Surrogate-model predictions

orthorhombic Ru$_5$Si$_3$(110)/tetragonal zinc tin phosphide (110) interface / ML-r2SCAN+rVV10 (remark: this method failed a lab check: work of separation) / work of separation: 3.01 J m⁻²
Sc-ended scandium diboride (0001) with an osmium(0001) overlayer / ML-r2SCAN+rVV10 (remark: this method has passed no lab check, and failed one on pairs that react) / work of separation: 4.68 J m⁻²
Cd(0001) on BaO(110) (rock salt structure) / ML-r2SCAN+rVV10 (remark: this method failed a lab check: a work of adhesion's change between two substrates) / work of separation: 0.88 J m⁻²
face-centered cubic platinum(110)/orthorhombic dicalcium germanide (001) interface / ML-r2SCAN+rVV10 (remark: this method failed a lab check: work of separation) / work of separation: 3.63 J m⁻²
cubic gallium arsenide (111)B/cubic thorium dioxide (111) interface / ML-r2SCAN+rVV10 / work of separation: 0.95 J m⁻²
L12-ordered CuAu$_3$(110)/cubic iron(110) interface / ML-r2SCAN+rVV10 / work of separation: 3.32 J m⁻²
barium sulfate (100) with an iron(110) overlayer / ML-r2SCAN+rVV10 (remark: this method failed a lab check: a work of adhesion's change between two substrates) / work of separation: 0.71 J m⁻²
tetragonal niobium arsenide (001)/tetragonal barium molybdate (112) interface / ML-r2SCAN+rVV10 (remark: this method failed a lab check: work of separation) / work of separation: 1.9 J m⁻²
trigonal silica(10-10)/rhombohedral Sr$_3$P$_2$O$_8$(0001) interface / ML-r2SCAN+rVV10 / work of separation: 1.75 J m⁻²
monoclinic molybdenum dioxide (100)/face-centered cubic silver(100) interface / ML-r2SCAN+rVV10 / work of separation: 1.05 J m⁻²
N-ended tungsten carbide-structured tantalum nitride (10−12) with a calcium(111) overlayer / ML-r2SCAN+rVV10 (remark: this method has passed no lab check, and failed one on pairs that react) / work of separation: 2.7 J m⁻²
cubic SrPd$_2$(110)/cubic iridium(100) interface / ML-r2SCAN+rVV10 / work of separation: 3.76 J m⁻²
P42/mnm Ti2N(110) on Cmcm TiSi2(010) / ML-r2SCAN+rVV10 / work of separation: 4.09 J m⁻²
cubic LaZn(110)/monoclinic Pd$_7$Se$_2$(10-1) interface / ML-r2SCAN+rVV10 / work of separation: 3.27 J m⁻²
orthorhombic copper germanium telluride (121)/hexagonal chromium aluminum carbide (0001) interface / ML-r2SCAN+rVV10 / work of separation: 2.85 J m⁻²
cubic iron(II,III) oxide (100)/cubic zinc aluminate (100) interface / ML-r2SCAN+rVV10 (remark: this method failed a lab check: work of separation) / work of separation: 2.34 J m⁻²